# Output of a DFT surrogate for possibly hypothetical materials (not calculations)

compound  symmetry  system  theory  remark  result
Mo$_{3}$Ge on a GaN(000$\bar{1}$) substrate  -  -  ML-r²SCAN with HSE06 band edges  this method failed a lab check  barrier height Φ$_{Bn}$ 0.89 eV
trigonal BaInGaF$_{6}$  P3m1  Mg dopant on a Ga site  ML-hybrid DFT (HSE06)  further charges may be stable  ε(0/1-) − E$_{v}$ 1.06 eV
ZrTe  I41md  -  ML-DFT (r2SCAN)  -  predicted E$_{gap}$ 0.00 eV
MoTi4Si3  I4/mcm  (001) surface  ML-DFT (r2SCAN)  -  WF 3.84 eV
cubic Sb  Fm$\bar{3}$m  scandium dissolved at low concentration  ML-DFT (r2SCAN)  -  solution energy referenced to the solute's elemental chemical potential -1.28 eV
tetragonal NaPd$_{4}$K$_{4}$  I422  -  ML-DFT (r2SCAN)  -  shear modulus 11.4 GPa
triclinic Fe$_{4}$Nb$_{2}$O$_{11}$(001) slab  P$\bar{1}$  from the bulk band edges  ML-hybrid DFT (HSE06)  -  E$_{vac}$ − E$_{VBM}$ 7.94 eV
melt-quenched amorphous Hf$_{18}$Zr$_{12.3}$Si$_{3}$O$_{66.7}$  -  -  ML-r²SCAN+rVV10  a learned potential made the glass  density ρ 7.38 g/cm3